Estimates, from a fitted model

For each compound: ML-estimated rigidity modulus [GPa]; ML-estimated thermal conductivity [W/(m K)]
Mn₂NB₂, 140 23.2
La0.97Y0.03, 14.0 10.3
Mg₅Rh₄, 51 61
SrZn(SiO₃)₂, 58 2.88
Ho₇RuAu₃, 26.7 3.03
BaSmFeCuO₅, 64 3.95
Mn₂Rh₂O₇, 100 9.0
YNbV, 25.4 11.4
Pd2Si0.49Sn0.5Ge0.0001Bi0.0099, 48.0 26.3
Al₀.₈Co₅.₉₄₀₈Ti₀.₃₇₉₂W₀.₈₈, 92 15.4
Al2S, 37.5 26.4
Al₂Fe₃Se₃O₁₂, 42.5 3.19
SrNi₂Si₁.₅Zn₀.₅, 45.5 25.0
bromine trichloride (BrCl₃), 4.41 1.06
VSbRh₂O₈, 85 8.7
GaC (Fm3̄m, no. 225), 93 20.7
Cd₃Mo₂P₇, 46.2 3.82
CeSi₄Ni₃, 75 21.1
AlSiMo, 123 13.5
Tb₃Bi₂, 32.0 2.80
Ta₈CN₇, 188 32.6
YbCr4Sb, 50 4.54
cesium magnesium fluoride (CsMgF₃), 26.6 2.28
Li2Zn3, 27.0 59